Properties predicted by machine learning for real and hypothetical materials (not first-principles results).

[ML-HSE] GeSnS3 (space group P2_1/c), O_S defect (remark: further charges may be stable): trap level E_t − E_v (+/0) = 0.01 eV